Estimated by a model fitted to DFT

We ran estimated HSE06 on diffusing Sb interstitials with charge +5 in rutile GeO2 and found that its activation energy for migration is 2.11 eV.
We ran ML-r2SCAN on Ba migration by the interstitial mechanism in SiC (F-43m) (3C, charge +2) and found that its rate-limiting migration barrier is 2.25 eV.
When mobile interstitial Ba carrying total charge +2 in SiO2 (α-quartz) is calculated with surrogate r2SCAN, the migration energy is 0.42 eV.
When migration of interstitial manganese in In2O3 (Ia-3) (bixbyite, charge +4) is calculated with estimated HSE06, the hopping barrier for long-range diffusion is 1.37 eV.
When the Hf_Rh–V_Rh complex in Rh (fcc) is calculated with ML-predicted r2SCAN, the diffusion barrier is 1.94 eV.
We ran surrogate r2SCAN on mobile interstitial Hf, q = +4 in rhombohedral YOF and found that its migration barrier is 2.14 eV.
We ran surrogate r2SCAN on the interstitial Ru atom carrying total charge 0 in Al2O3 (corundum) and found that its kinetic barrier to long-range diffusion is 2.3 eV.
When mobile interstitial Mo in the +2 charge state in SnO2 (P42/mnm) (rutile) is calculated with estimated r2SCAN, the migration enthalpy is 1.29 eV.
When Fe on interstitial sites carrying total charge +3 in Sc2O3 (Ia-3) (bixbyite) is calculated with ML-predicted HSE06, the migration barrier is 1.53 eV.
We ran estimated r2SCAN on the +2 state of interstitial Zr in fluorite CaF2 and found that its migration barrier is 2.02 eV.
When Mg on the Si site paired with a Si vacancy in TiSi2 (Fddd) (C54) is calculated with ML-estimated r2SCAN, the migration enthalpy is 1.43 eV.
We ran ML-HSE06 on P migration by the vacancy mechanism in ZnO (P63mc) (wurtzite, on O's site, paired with a vacancy of O, charge +1) and found that its migration energy is 1.81 eV.
When interstitial Pd atoms [+1] in zinc-blende GaAs is calculated with ML-r2SCAN, the energy barrier for diffusion (excluding formation) is 0.26 eV.
We ran surrogate r2SCAN on interstitial Sc in charge state +3 in ZnSe (F-43m) (zinc-blende) and found that its diffusion barrier is 1.34 eV.
We ran ML-predicted r2SCAN on the +1 state of interstitially diffusing As in rock-salt MgO and found that its long-range migration barrier is 1.03 eV.